{"formula": "As37Ge29Te21Se13 glass", "xc": "ML-r²SCAN+D3", "remark": "a learned potential made the glass", "formation energy per atom [eV per atom]": 0.05}
{"formula": "CdGe6", "sg": "R-3", "xc": "ML-r²SCAN+rVV10", "estimated energy gap [eV]": 0.00}
{"formula": "interface of AlAs1−xPx (x = 0.125) with Ge1−xSnx (x = 0.0625) on InAs0.0625P0.9375(001)", "xc": "ML-HSE06+SOC", "remark": "this method failed a lab check", "conduction band lineup (second layer measured from the first layer) [eV]": -0.33}
{"formula": "LaPO3", "sg": "P21/c", "case": "N_O center", "xc": "an ML model of the study of a defect (r²SCAN, against HSE06's band edges, with one trapped carrier's self-interaction removed)", "remark": "further charges may be stable", "ΔH_f of the defect at E_F = E_VBM + E_g/2 in its most favorable growth limit [eV]": 0.71}